# Predictions of a model fitted to DFT for known or invented materials (not first-principles results)

1. Dy3Ti4Cu2 (Amm2): ML-r2SCAN+rVV10 G-modulus 31 GPa
2. V7SrO12 (C2/m): ML-r2SCAN+U G-modulus 93 GPa
3. Mg2ScAl4AsN8 (P1): ML-r²SCAN G-modulus 100 GPa
4. CdCr2Ba2BAs4P (I-42m): ML-r2SCAN+rVV10 G-modulus 31 GPa